Estimates for ideal, clean interfaces

cubic MgCu2(100) with a cubic TbHg(100) overlayer by ML-r2SCAN+rVV10 -> work of separation 2.6 J/m^2
cubic aluminum phosphide (110) with a cubic thorium monotelluride (110) overlayer by ML-r2SCAN+rVV10 (remark: this method failed a lab check: work of separation) -> work of separation 1.46 J/m^2
orthorhombic silicon disulfide (100) with an orthorhombic hafnium disilicide (001) overlayer by ML-r2SCAN+rVV10 (remark: this method failed a lab check: work of separation) -> work of separation 0.33 J/m^2
cubic platinum diarsenide (110) with an orthorhombic RuGa2(010) overlayer by ML-r2SCAN+rVV10 -> work of separation 2.39 J/m^2
orthorhombic Pd3S(111) with a hexagonal niobium gallium carbide (0001) overlayer by ML-r2SCAN+rVV10 -> work of separation 4.41 J/m^2
cubic K2Pt(111) with a cubic YPt2(111) overlayer by ML-r2SCAN+rVV10 (remark: this method failed a lab check: work of separation) -> work of separation 1.57 J/m^2
hexagonal cobalt(10-10) with an orthorhombic SrSn(111) overlayer by ML-r2SCAN+rVV10 -> work of separation 2.19 J/m^2
tetragonal yttrium disilicide (001) with a cubic LuPd(110) overlayer by ML-r2SCAN+rVV10 -> work of separation 2.44 J/m^2